Surrogate-model predictions

According to ML-estimated r2SCAN, Re substituting C and migrating via a C vacancy, q = -1 in 4H-SiC has a hopping barrier for long-range diffusion of 4.11 eV.

According to ML-predicted HSE06, a complex of the Sn_Hf substitutional defect and Ta at a site normally held by Hf at nearest-neighbour separation in o-HfO2 (Pca21) has a binding energy (positive if they attract) (Sn_Hf(-2) + Ta_Hf(-2) → Sn_Hf–Ta_Hf(-4)) of -0.18 eV.

According to estimated HSE06, interstitial F and substitutional Ca on the In site side by side in bixbyite In2O3 (Ia-3) (remark: shallow levels aren't counted) has a transition level above valence band (0/-1) of 0.9 eV.

At the surrogate HSE06 level, Ta on In's site next to Zn on In's site in ZB InP shows a binding energy of the complex formed via Ta_In(+2) + Zn_In(-1) → Ta_In–Zn_In(+1) of 0.59 eV.

At the surrogate HSE06 level, the Zr_Si-Cr_i pair in β-Si3N4 shows a binding energy of the pair in charge state 0 of 0.95 eV.

According to ML-HSE06, the Ga-on-N substitution immediately neighbouring substitutional Zr on the Ga site in wurtzite GaN has a reaction energy gain for Ga_N(+1) + Zr_Ga(+1) → Ga_N–Zr_Ga(+2) of -0.15 eV.

According to ML-predicted HSE06, Al on Zr's site next to Be on Zr's site in monoclinic ZrO2 (P21/c) has a binding energy (positive if they attract) (Al_Zr(0) + Be_Zr(+1) → Al_Zr–Be_Zr(+1)) of 1.34 eV.

According to ML-HSE06, Zn on Ge's site next to Zn on Ge's site in germanium has a pair binding energy at total charge -2 of -0.26 eV.

At the ML-HSE06 level, Be on In's site next to interstitial F in InGaZnO4 (P2/m) (an ordered alloy) shows a pair binding energy for a Fermi level at the conduction band's bottom of -0.18 eV.

According to ML-predicted HSE06, a Fe_Ga substitution next to a Be interstitial in zinc-blende GaP (remark: shallow levels aren't counted) has a thermodynamic charge transition level (+1/-1) from the valence band of 1.75 eV.

According to ML-HSE06, the 1NN complex of a single As atom replacing Si with O occupying one Si site in SiGe, ordered as zinc blende (the real alloy is random) has a binding energy (attraction positive) for As_Si(+1) + O_Si(-2) → As_Si–O_Si(-1) of 0.91 eV.

According to ML-predicted r2SCAN, the interstitial In atom, q = 0 in Si (Fd-3m) (diamond-cubic) has a migration barrier of 1.39 eV.

At the surrogate HSE06 level, the Mg-on-Ti substitution and W at a site normally held by Ti side by side in anatase (TiO2) shows an association energy for Mg_Ti(0) + W_Ti(+2) → Mg_Ti–W_Ti(+2) of 0.21 eV.

According to ML-predicted HSE06, Re substituting for Ga immediately neighbouring the Li interstitial in zinc-blende GaAs has a binding energy with the Fermi level at the valence band's top of -0.48 eV.

According to estimated HSE06, interstitial Li paired with a single Ca atom replacing Zn at nearest-neighbour distance in wurtzite ZnO has a binding energy of the +1 complex of 0.06 eV.

At the ML-estimated r2SCAN level, interstitial Hf atoms with charge +4 in ZrSiO4 (zircon-type) shows a kinetic barrier to long-range diffusion of 1.14 eV.

At the surrogate HSE06 level, a complex of interstitial Li and a Li interstitial in 2H-AlN (remark: shallow levels aren't counted) shows a transition level above valence band (+2/0) of 4.59 eV.

According to ML-estimated HSE06, a nearest-neighbor pair of an O_i interstitial and substitutional yttrium on the zirconium sublattice in HfZrO4 (Pc) (an ordered alloy) (remark: shallow levels aren't counted) has a -1/-3 level relative to the VBM of 2.4 eV.

At the ML-estimated HSE06 level, Zn at a site normally held by Ga immediately neighbouring O occupying one Ga site in β-Ga2O3 shows a complex binding energy with E_F at the conduction band's bottom of -0.21 eV.